compound  symmetry  functional  result
Ba1 Ca1 Se4 Sr2  #10  ML-HSE06 hybrid DFT  electronic dielectric constant 4.74
Ba2 Mo1 O6 Y1  #12  ML-r2SCAN+U and HSE06  electronic dielectric constant 4.62
As1 Be1 F5  #15  ML-HSE06 hybrid DFT  electronic dielectric constant 2.08
Bi1 Li1 O2  #57  ML-r2SCAN meta-GGA  ε∞ (r2SCAN) 4.88
CdTe  Pa-3  ML-r2SCAN meta-GGA  ε∞ (r2SCAN) 9.5
Cd1 O5 Ti2  #63  ML-r2SCAN meta-GGA  electronic dielectric constant 4.77
Ca1 H4 O8 V2  #2  ML-HSE06 hybrid DFT  electronic dielectric constant 3.09
Al4 Ba1 Ga4 O12 Se4 Sr3  #2  ML-r2SCAN and r2SCAN+rVV10  electronic dielectric constant 3.54
As1 Li2 O6 P1  #60  ML-r2SCAN meta-GGA  electronic dielectric constant 2.77
aluminate sodalite Cd4Al6O12S  -  ML-HSE06 hybrid DFT  electronic dielectric constant 2.94
ZrNb2WMoO13  Pm  ML-r2SCAN meta-GGA  ε∞ (r2SCAN) 4.61
Be1 Ga2 Se4  #62  ML-r2SCAN meta-GGA  ε∞ (r2SCAN) 6.98